Estimates, from a fitted model

# ML-estimated electrical resistivity [μΩ cm]; ML-estimated heat of formation [eV/atom]
Au4Ba3Sb4 | 80 -0.76
SiNi5O2 | 39 -0.90
NdAl4Sn2Au | 46 -0.48
Na2InN [P63/mmc] | 66 -0.14
Er5Si3 | 130 -0.84
TbEr15Ga9 | 180 -0.57
Ni4P [I4/m] | 52 -0.35
MnSnSe | 110 -0.50